# Properties predicted by machine learning for real and hypothetical materials

ML-r2SCAN+rVV10 predicts that LaY3Se4 (P6_3/mmc, No. 194) has a reflectance (633 nm) of 70.1 %. ML-r2SCAN+rVV10 shifted to the HSE06 gap gives Y8H16I7BrO16 (C2, No. 5) a refractive index at 589 nm of 1.96.